Approximate values: calculated results with some random noise added.

With approximate HSE06, the migration energy (Em) for three-dimensional transport for interstitial K diffusion in zinc-blende ZnS (No. 216, charge state +1) (remark: The lowest form's or the saddle's largest moves, in the smaller cell and then in HSE06, add up to over 0.8 Å, so HSE06's value is less sure) is about 0.54 eV.
Question: For N in place of As or P at the interface of In0.5Ga0.5P on GaAs(001) (0.78×10¹⁴ per cm²), what is the shift in band alignment of In0.5Ga0.5P with respect to GaAs in approximate r²SCAN? Answer: 0.02 eV.
In the case of C40 NbGe2(0001)/fcc Pd(111), the work of separation per unit area from approximate r2SCAN+rVV10 is 4.42 J/m^2.
The approximate r²SCAN number for the dopant energy in bulk Ge relative to bulk Si0.25Ge0.75 of the Ge/Si0.25Ge0.75(001) heterojunction with Li incorporated interstitially at the interface (1.59×10¹⁴ per cm²) (remark: the alloy is an ordered stand-in) is 0.22 eV.
For In2Se3-oct on HfSeS, approximate r2SCAN+rVV10 with HSE06 band edges gives the CBM of In2Se3-oct relative to HfSeS as about -0.78 eV.
For the aluminum dopant replacing silicon at site 1 of atomic plane 4 (coordinated by 4 Si) at the interface between silicon and amorphous Ti0.50Si0.50, sample 11, the shift in the Schottky barrier for electrons expected from approximate r2SCAN (VASP, relaxed) is 0.54 eV.
Approximate r2SCAN (VASP, relaxed, cells: 4, k points: 1) puts the energy change on segregation from the bulk for Si-site C at the junction of amorphous Ti0.50(Si,Ge)0.50 with Si0.5Ge0.5 (sample no. 17, layer 2, site no. 1, local environment: 2 Ge, 2 Si) at -0.24 eV.
[approximate HSE06] The binding energy (positive if bound) for n-type limit, EF = Ec for Zr on Hf's site next to Zr on Hf's site in monoclinic HfO2 (P21/c) is about 0.43 eV.
